Estimates, from a fitted model

Columns: ML-estimated Young's modulus E [GPa]; ML-estimated Debye θ [kelvin]; ML-estimated bulk modulus [GPa]; ML-estimated room-temperature thermal conductivity [W m⁻¹ K⁻¹]; ML-estimated formation enthalpy [eV atom⁻¹]
GeFeSb, 152, 341, 100, 5.9, -0.07
Al₀.₉Pt₃.₁, 236, 282, 255, 19, -0.70
Ti₂Al₂O₇, 218, 680, 155, 4.5, -3.3
Ti₄TaC₄Al, 338, 655, 195, 24, -0.9
Pr3Xe2, 29.5, 135, 25.3, 6.1, -0.68
In₄Co₈Ge₁₂W₃, 204, 363, 152, 5.4, -0.15
Zr₀.₇Nb₀.₃C, 447, 716, 238, 26, -1.0
Y₇Pt₃ (P6₃mc), 60, 198, 69, 1.3, -0.9